A fitted model's guesses for known or invented materials (not calculations):

compound & theory & remark & formation energy [eV/atom] \\
\hline
amorphous Si85B15 oxynitride with 45% N & ML-r²SCAN+rVV10 & a learned potential made the glass & -1.95 \\
amorphous Sb83Si10Al7 oxide & ML-r²SCAN+rVV10 & a learned potential made the glass & -1.66 \\